Surrogate-model predictions

## ferroelectric orthorhombic hafnium oxide, complex of a Co interstitial and a substitutional W impurity at the Hf site
ML-predicted HSE results
remark: shallow levels aren't counted
transition level above valence band (+2/+1): 3.22 eV